Surrogate-model predictions

ML-DFT-HSE06 gives the Zn_Ga–Ag_Ga center in GaN (remark: shallow levels aren't counted) a transition level below conduction band (-2/-3) of 0.9 eV. surrogate DFT-HSE06 predicts that the Mnᵢ–Mo_Al center in α-Al₂O₃ has a binding energy (positive if they attract) (Mo_Al(-1) + Mn_i(-1) → Mo_Al–Mn_i(-2)) of 1.5 eV. estimated DFT-HSE06 predicts that the F_O–Be_Zr center in monoclinic ZrO₂ has a binding energy (positive if they attract) (Fermi level at the conduction band's bottom) of 0.88 eV. ML-DFT-r2SCAN gives In migration by the interstitial mechanism in Y3Al5O12 (Ia-3d) (garnet, charge +3) a migration barrier of 1.08 eV. ML-DFT-HSE06 gives the V_Hf–Al_Hf center in ferroelectric orthorhombic HfO₂ a binding energy (positive if they attract) (Fermi level at mid-gap) of -0.02 eV. ML-DFT-HSE06 predicts that the V_Te–S_Te center in CdTe has a binding energy (positive if they attract) (Fermi level at mid-gap) of 0.09 eV. surrogate DFT-r2SCAN predicts that W interstitial migration in zircon-type HfSiO₄ (I4₁/amd, no. 141) (3+ charge state) has a migration barrier of 1.07 eV. ML-estimated DFT-HSE06 gives the Niᵢ–Ag_Si center in Si a binding energy (positive if they attract) (Fermi level at the valence band's top) of 0.84 eV.